Estimates, from a fitted model

Each compound, then its ML-estimated Debye temperature [K]
K2Pb3Cl8 = 160
HoSiAu = 300
potassium europium chloride (K2EuCl4) = 200
MnB0.9Mo0.1 = 740
YFe5Ge6Pd = 420
V-Ni compound V3Ni = 480
Li9TmNb2B2O14 = 530
SrCu2SnSe4 = 220
Tb-Pt-Rh compound Tb2Pt5Rh3 = 270
Co1.19Ru0.06Ge = 420
ZnSbIr2 = 240
P4/nmm CaCu2Au2 = 200
iridium rhodium platinum selenide (Ir0.58Rh0.324Pt0.036Se2) = 230
aluminum gallium palladium antimonide (Al0.96Ga0.04Pd1.25Sb) = 240
Zn-Co-Ni compound Zn11CoNi = 340
CeRuC2 = 370
Ti2AlC0.3N0.7 = 720
cerium cobalt germanide (Ce2Co3Ge) (P63/mmc, no. 194) = 250
Li-Y compound LiY = 260
Pr-Rh-Al compound PrRhAl = 230
I4/mmm Ca0.2Ba0.8Co1.29Ni0.58As2 = 280
titanium zirconium palladium silicide (Ti0.96Zr0.04PdSi) = 470
Co-Ni-Zn compound Co1.8Ni0.2Zn11 = 350
Bi1.12Sb0.88Te2.58Se0.42 = 170